Estimates, from a fitted model

For each compound: ML-estimated average atomic volume [Å³/atom]; ML-estimated thermal conductivity [W m⁻¹ K⁻¹]; ML-estimated melting point [K]; ML-estimated highest zone-centre phonon frequency [cm-1]; ML-estimated modulus of rigidity [GPa]
ZrCs5I3Cl6 is 40.1 0.406 903 260 6.5
MgMoH2SeO7 is 12.10 1.69 783 1900 21.2
As2O6Se is 12.15 5.2 903 810 43.8
DyMnP is 17.81 3.25 1891 330 65
KSnFBr2 is 29.3 0.52 572 320 8.3
AsH7C2S2 is 12.64 1.87 391 2900 5.7
GaY10BC2 (#19) is 24.7 1.80 1550 480 37.4
Y3Ta2N6 is 13.54 10.1 2343 740 108
Co3Mn3Li4ClO12 is 10.60 2.65 1317 720 46.3
Na1.14Al4.74Mg1.6836Si1.23Fe0.1464O12 is 11.77 3.43 1732 1000 52
NiAl2Hf3N is 15.15 7.6 2070 610 111
Cu4Sc3K2 is 24.9 22.1 843 260 12.8
NaCrP2O7 (sodium chromium diphosphate) is 11.69 4.25 1419 1200 47.1
V2Ba2Si7 is 19.55 3.16 1572 450 57
AuCa is 25.0 58 1319 150 19.1
ErNa3Si2Te7 is 31.1 0.59 979 400 10.9
AlSi6P2H5O6 is 14.93 4.96 801 2200 18.6
MgGeAu2 is 17.48 33.4 974 220 25.7
Li4Br2Te is 23.0 1.27 957 330 14.3
CsF9K2LaTl is 18.32 0.89 999 500 15.4
Mn4Fe8Ba5O21 is 13.95 2.99 1659 740 42.9
SrMg2P2 is 23.2 6.9 1838 320 42.2
H4WB2O3 is 9.97 3.72 673 3000 19.1
K4Sr2Br5O10 is 20.2 1.12 827 710 12.6